Estimated by a model fitted to DFT

| compound | theory | separation work [J m⁻²] |
|---|---|---|
| Pnma Pd3B(001) on Im-3m K(100) | ML-predicted r2SCAN+rVV10 | 1.4 |
| ZrO₂(100) [P4₂/nmc] grown on BeSiN₂(010) [Pna2₁] | ML-predicted r2SCAN+rVV10 | 2.26 |